## Fm-3m Fe3Al(100) on Fm-3m CaS(100), fit 2
ML-r²SCAN+rVV10 with HSE06 band edges results
remark: this method failed a lab check
Φ_Bn: 0.60 eV

## Fm-3m Ag(111) on Pna21 ZnSiN2(100)
ML-r²SCAN+rVV10 with HSE06 band edges results
remark: this method failed a lab check
Φ_Bn: 2.58 eV

## cubic LaPd3(100) contact to orthorhombic KO(010)
ML-r²SCAN+rVV10 with HSE06 band edges results
remark: this method failed a lab check
Φ_Bn: 1.76 eV

## cubic ZrW2(111) contact to tetragonal HfO2(100), fit 3
ML-r²SCAN+rVV10 with HSE06 band edges results
remark: this method failed a lab check
Φ_Bn: 1.88 eV

## Fm-3m Co(111) on Pnma CaTiO3(010)
ML-r²SCAN+rVV10 with HSE06 band edges results
remark: this method failed a lab check
Φ_Bn: 0.58 eV

## tetragonal MnPt(101) contact to rhombohedral RbHoSe2(10-14)
ML-r²SCAN+rVV10 with HSE06 band edges results
remark: this method failed a lab check; 4f levels left out
Φ_Bn: 0.88 eV

## tetragonal IrO2(110) contact to orthorhombic PdS2(001)
ML-r²SCAN+rVV10 with HSE06 band edges results
remark: this method failed a lab check
Φ_Bn: 0.43 eV

## Fm-3m Au(110) on P4/nmm AgLaOS(001)
ML-r²SCAN+rVV10 with HSE06 band edges results
remark: this method failed a lab check
Φ_Bn: 1.73 eV

## cubic ScAl3(111) contact to tetragonal SrS2(001), fit 3
ML-r²SCAN+rVV10 with HSE06 band edges results
remark: this method failed a lab check
Φ_Bn: 1.56 eV

## hexagonal Ti2InN(10-10) contact to trigonal Pr2O2S(01-11)
ML-r²SCAN+rVV10 with HSE06 band edges results
remark: this method failed a lab check; 4f levels left out
Φ_Bn: 0.91 eV

## tetragonal Nb5Si3(110) contact to monoclinic Ga2O3(100), fit 2
ML-r²SCAN+rVV10 with HSE06 band edges results
remark: this method failed a lab check
Φ_Bn: 0.05 eV

## Im-3m Ta(110) on P63/m Ba4Ta2O9(0001)
ML-r²SCAN+rVV10 with HSE06 band edges results
remark: this method failed a lab check
Φ_Bn: 2.23 eV

## Pm-3m ScAl3(100) on F-43m AlSb(110), fit 2
ML-r²SCAN+rVV10 with HSE06 band edges results
remark: this method failed a lab check
Φ_Bn: 0.92 eV

## Fm-3m Ag(111) on Fm-3m CeO2(110)
ML-r²SCAN+rVV10 with HSE06 band edges results
remark: this method failed a lab check
Φ_Bn: 0.87 eV

## hexagonal Os(10-10) contact to orthorhombic AgCd2GaS4(010)
ML-r²SCAN+rVV10 with HSE06 band edges results
remark: this method failed a lab check
Φ_Bn: 0.52 eV

## cubic CoSi(100) contact to hexagonal CuAlO2(10-10)
ML-r²SCAN+rVV10 with HSE06 band edges results
remark: this method failed a lab check
Φ_Bn: 1.49 eV